Machine-learning estimates, not calculations

At the ML-estimated r2SCAN+rVV10 level, body-centered cubic molybdenum(110) on a tetragonal lead titanate (100) substrate (remark: this method failed a lab check: work of separation) shows a work of separation of 2.27 J/m².
According to ML-estimated r2SCAN+rVV10, MgCu2-type ScNi₂(110) on a tetragonal tantalum dioxide (110) substrate has a work of separation of 3 J/m².
According to ML-estimated r2SCAN+rVV10, Fm-3m Li2O(111) on Pnma NdRhO3(011) has a work of separation of 1.41 J/m².
At the ML-estimated r2SCAN+rVV10 level, cubic Pd₃Sn(111) on a trigonal CaMg₂Sb₂(0001) substrate (remark: this method failed a lab check: work of separation) shows a work of separation of 1.41 J/m².
At the ML-estimated r2SCAN+rVV10 level, I41md NbP(101) on Pbcn Rh2S3(010) (remark: this method failed a lab check: work of separation) shows a work of separation of 2.91 J/m².
At the ML-estimated r2SCAN+rVV10 level, Cd(0001) on LiGaO2(100) (β-NaFeO2 structure) (remark: this method failed a lab check: a work of adhesion's change between two substrates) shows a work of separation of 1.12 J/m².
According to ML-estimated r2SCAN+rVV10, tetragonal Nb₅Se₄(100) on a monoclinic Ba₃As₁₄(010) substrate (remark: this method failed a lab check: work of separation) has a work of separation of 0.89 J/m².
According to ML-estimated r2SCAN+rVV10, hexagonal tungsten carbide (101̄0) on an orthorhombic cobalt monoboride (110) substrate has a work of separation of 4.52 J/m².
At the ML-estimated r2SCAN+rVV10 level, Pm-3m VTc(110) on P-3m1 Ge2Sb2Te5(0001) (remark: this method failed a lab check: work of separation) shows a work of separation of 1.88 J/m².
At the ML-estimated r2SCAN+rVV10 level, rhombohedral boron(011̄2) on an indium monoselenide (0001) [P6₃/mmc] substrate shows a work of separation of 1.9 J/m².
According to ML-estimated r2SCAN+rVV10, L12 trinickel silicide (111) on a face-centered cubic gold(100) substrate has a work of separation of 3.02 J/m².
According to ML-estimated r2SCAN+rVV10, face-centered cubic thorium(100) on an orthorhombic FeAl₆(100) substrate has a work of separation of 2.69 J/m².
According to ML-estimated r2SCAN+rVV10, Pbam Ru5Si3(100) on P-3m1 CaO2H2(0001) (remark: this method failed a lab check: work of separation) has a work of separation of 0.72 J/m².
According to ML-estimated r2SCAN+rVV10, orthorhombic zirconium monosilicide (010) on a cubic LaPt₂(110) substrate has a work of separation of 2.89 J/m².
According to ML-estimated r2SCAN+rVV10, hexagonal tungsten carbide (101̄0) on a trigonal CaZn₂P₂(0001) substrate (remark: this method failed a lab check: work of separation) has a work of separation of 1.37 J/m².
At the ML-estimated r2SCAN+rVV10 level, hexagonal Ta₅N₆(101̄0) on an orthorhombic nickel germanide (001) substrate shows a work of separation of 2.85 J/m².
According to ML-estimated r2SCAN+rVV10, tetragonal yttrium disilicide (103) on an antifluorite dirhodium phosphide (100) substrate has a work of separation of 5.09 J/m².
According to ML-estimated r2SCAN+rVV10, hexagonal LaGa₂(101̄2) on a tetragonal dimolybdenum nitride (001) substrate has a work of separation of 2.59 J/m².
According to ML-estimated r2SCAN+rVV10, rhombohedral RbYS₂(112̄0) on a rhombohedral antimony telluride (0001) substrate has a work of separation of 0.33 J/m².
According to ML-estimated r2SCAN+rVV10, hexagonal chromium aluminum carbide (101̄0) on a tetragonal praseodymium oxybromide (001) substrate (remark: this method failed a lab check: work of separation) has a work of separation of 0.27 J/m².
At the ML-estimated r2SCAN+rVV10 level, orthorhombic scandium(III) selenide (001) on a tetragonal copper gallium diselenide (110) substrate shows a work of separation of 1.02 J/m².
According to ML-estimated r2SCAN+rVV10, a lead(001)/tantalum nitride (112̄0) (ε-TaN type) stack (remark: this method has passed no lab check, and failed one on pairs that react) has a work of separation of 0.77 J/m².
At the ML-estimated r2SCAN+rVV10 level, La(001) on LiTaO3(11−20) (lithium niobate structure) (remark: this method failed a lab check: a work of adhesion's change between two substrates) shows a work of separation of 1.72 J/m².
At the ML-estimated r2SCAN+rVV10 level, Pm-3m ZrRh3(100) on P63/mmc Hf(0001) shows a work of separation of 6.15 J/m².
According to ML-estimated r2SCAN+rVV10, orthorhombic trinickel boride (001) on an orthorhombic nickel monosilicide (001) substrate has a work of separation of 5.2 J/m².
At the ML-estimated r2SCAN+rVV10 level, body-centered cubic radium(110) on a hexagonal hafnium(101̄0) substrate shows a work of separation of 1.51 J/m².
At the ML-estimated r2SCAN+rVV10 level, hexagonal LaCu₂(101̄1) on a monoclinic tantalum diarsenide (201̄) substrate shows a work of separation of 2.47 J/m².
At the ML-estimated r2SCAN+rVV10 level, scheelite hafnium germanate (001) on a cubic lithium chloride (100) substrate shows a work of separation of 1.04 J/m².
According to ML-estimated r2SCAN+rVV10, Fm-3m ZrC(100) on Pa-3 PdAs2(110) has a work of separation of 1.71 J/m².
At the ML-estimated r2SCAN+rVV10 level, γ-Ni(100) on a rhombohedral SmSI(0001) substrate (remark: this method failed a lab check: work of separation) shows a work of separation of 0.71 J/m².
At the ML-estimated r2SCAN+rVV10 level, NaCl-type potassium hydride (110) on a cubic gallium phosphide (100) substrate shows a work of separation of 1.28 J/m².
At the ML-estimated r2SCAN+rVV10 level, Co2Si-type dinickel germanide (100) on a B1 magnesium oxide (100) substrate (remark: this method failed a lab check: work of separation) shows a work of separation of 0.87 J/m².